* Y3Al3GaTeRu [Cmm2]: ML-r2SCAN meta-GGA reflectance at 450 nm 47.1 %
* Sr3Sc2O6 [R-3c]: ML-r2SCAN meta-GGA non-SOC r2SCAN band gap 4.05 eV
* Sn2Mo15S19 [P63/m]: ML-r2SCAN meta-GGA DOS(EF) (with SOC) 0.431 per eV per atom
* Mg3Ni3PdPt2Au3 [P-4m2]: ML-r2SCAN meta-GGA energy of the lowest-lying plasmon 14.9 eV